# Estimates from a network trained on simulations for known or invented materials

Formula, Space group, Functional, Summed IR intensity ΣI_IR [km/mol]
PbMn(VO4)2, P4mm, ML-r2SCAN+U and HSE06, 14169
Y3CrS6, Pnnm, ML-r2SCAN+rVV10 and PBEsol+U, 5391
BaAgScTe2Se, Cmcm, ML-r2SCAN+rVV10 and r2SCAN, 1807
Sr2NCl, R-3m, ML-r²SCAN, 2454
Bi2(SO4)3, C2/c, ML-r²SCAN, 16625
Ba5Y2Te4Se3S, P-1, ML-r²SCAN, 3794
BiF3, P-62c, ML-r²SCAN, 1635
CsGaUO2(AsO4)2, P-1, ML-r²SCAN, 8786
Li8NbTe6, P-1, ML-r2SCAN and HSE06, 5062
Zn3BeTe4, P-43m, ML-r2SCAN+rVV10 and r2SCAN, 1621
CaTiSiNi3O9, P-1, ML-r2SCAN+U and HSE06, 12406
W3TeSe6S2, P3m1, ML-r2SCAN+rVV10 and r2SCAN, 367
Ag3HfF7, Cm, ML-r²SCAN, 2685
CaSc2(P2O7)2, P-1, ML-r2SCAN+U and HSE06, 19133
Cs2ZrAgHg3Cl14, Pc, ML-r2SCAN+rVV10 and r2SCAN, 2485
AcScN2, R-3m, ML-r²SCAN, 8619
double perovskite Ca2ZnWO6, -, ML-r²SCAN, 10483
CaPd2F10, C2, ML-r²SCAN, 3254
KBiO2, R-3m, ML-r²SCAN, 3238
Na2CeGd4PdO10, P21/m, ML-r²SCAN, 13632
SrO2, Pnma, ML-r²SCAN, 759
Cd3BeS8, R3, ML-r²SCAN, 2591
Sr4BiPO, I4mm, ML-r²SCAN, 3668
SrCa2F6, I4/mmm, ML-r²SCAN, 2376
Sb2CdS4, I4_1/amd, ML-r²SCAN, 4052
W3TiSe6S2, P4/nmm, ML-r2SCAN+rVV10 and r2SCAN, 332
Li2MgS2, Ibam, ML-r²SCAN, 1998
CdZn3S4, Pmn2_1, ML-r²SCAN, 2141
SmTa3O7, Pnma, ML-PBEsol+U, 12619
Ba5Sn2Sb6, Pbam, ML-r2SCAN+rVV10 and r2SCAN, 2053
LaMoO4Cl, C2/m, ML-r²SCAN, 5510
Ni(NH3)2Cl, C2/c, ML-r2SCAN+rVV10 and r2SCAN, 2453